Please note that all values here are machine-learned estimates of the indicated method's results, not actual calculations or measurements. Some random noise has been added.

Evaluating the association energy (neutral pair from neutral constituents, positive = bound) for the Nb_Hf-Va_Hf complex in monoclinic hafnium oxide with surrogate DFT-HSE06 gives 4.49 eV.
Within surrogate DFT-HSE06, the association energy for neutral defects (energy released on pairing) for a pair made of Cl substituting for O and F at an interstitial site in θ-aluminum(III) oxide (No. 12) comes to 4.0 eV.
For the binding energy Eb (neutral defects, energy cost of separating the pair) of a Nb_Si-Fᵢ pair in zinc-blende carborundum, surrogate DFT-HSE06 yields 2.4 eV.
In the case of the Ca_Ge-Sn_Ge complex in rutile GeO2, the association energy (> 0 is attractive) for neutral pair from neutral constituents from surrogate DFT-HSE06 is -0.24 eV.
With the surrogate DFT-HSE06 functional, the binding energy of the complex (neutral pair from neutral constituents, energy cost of separating the pair) for a Sc–La defect pair (Sc$_\text{i}$–La$_\text{Zr}$) in HfZrO$_{4}$ (hafnium zirconate) (Pc, monoclinic, ordered alloy) works out to 5.1 eV.
The short answer is that the surrogate DFT-HSE06 association energy (> 0 is attractive) for neutral pair from neutral constituents for a defect pair of an interstitial C atom and a Cr atom occupying a Zn lattice site in zincblende zinc(II) sulfide is 4.23 eV.
We consider a nearest-neighbor Na_i–Na_i pair in 2H-AlN, for which the surrogate DFT-HSE06 binding energy (positive if they attract) (between neutral defects) is 1.9 eV.
Within surrogate DFT-HSE06, the pairing energy (neutral pair from neutral constituents, energy released on pairing) for Mg(Cu)–Sb(O) in cuprite Cu₂O comes to 0.55 eV.
Turning to the nickel-boron pair (Ni_i–B_i) in 2H-MoS2 (P6_3/mmc, no. 194), the surrogate DFT-HSE06 E_bind (energy released on pairing) for neutral pair from neutral constituents amounts to 1.23 eV.
In the case of O on N's site next to interstitial Zr in beta-Si3N4 (P63/m), the complex binding energy (neutral defects, positive if bound) from surrogate DFT-HSE06 is 0.3 eV.
With surrogate DFT-HSE06, the association energy for neutral defects (positive means attraction) for the N_S-Br_S associate in tungstenite (tungsten disulfide) (P6_3/mmc) is about 1.4 eV.
[surrogate DFT-HSE06] The association energy for neutral defects (positive if bound) for a complex of a Ti interstitial and a Cr interstitial in Se1 Zn1 is about 2.3 eV.
For an In dopant on a Ti site paired with a Se dopant on an O site (InTi–SeO) in rutile TiO2, the surrogate DFT-HSE06 pairing energy for neutral defects (positive if bound) is 0.99 eV.
